These calculated values have been blurred a little, so none is exact

Formula & Symmetry & Case & Functional & Remark & Result \\
\hline
WSe2 & P63/mmc & Si migration by the interstitial mechanism, bulk 2H, charge +2 & approximate r2SCAN & - & long-range migration barrier (within the (0 0 1) plane) 1.19 eV \\
rock-salt MgO & - & N substituting for O in the first coordination shell of a single Li atom replacing Mg & approximate HSE06 & - & transition level above valence band (0/-1) 1.71 eV \\
hexagonal La2O3 & - & one H atom in an interstitial position paired with a single N atom replacing O at nearest-neighbour distance & approximate HSE06 & the host may rearrange around N_O–H_i(+6); N_O–H_i(+6) may not be converged; the host may rearrange around N_O(+5); N_O(+5) may not be converged & defect-pair binding energy for N_O(+5) + H_i(+1) → N_O–H_i(+6) -0.3 eV \\
beta-Ga2O3 & C2/m & N substituting for O directly beside N substituting for O & approximate HSE06 & - & binding energy with pair and constituents neutral 2.28 eV \\
InGaZnO4 & P2/m & nearest-neighbor pair of Sn in place of one In atom and a F atom occupying an O site, an ordered alloy & approximate HSE06 & - & Fermi-level-dependent binding energy at mid-gap -0.61 eV \\
monoclinic ZrO2 & P21/c & Ca substituting for Zr paired with the Ca_Zr substitutional defect at nearest-neighbour distance & approximate HSE06 & - & binding energy with the Fermi level at the conduction band's bottom -0.96 eV \\
polar orthorhombic HfO2 & Pca21 & nearest-neighbor pair of an extra, interstitial O atom and F replacing an O atom & approximate HSE06 & the host may rearrange around F_O–O_i(+2); the host may rearrange around F_O–O_i(+1) & energy of the +2/+1 transition above the valence band top 0.79 eV \\
β-Si3N4 & - & complex of Hf at a Si site and substitutional Mg on the Si sublattice & approximate HSE06 & - & binding energy when E_F lies at mid-gap -0.25 eV \\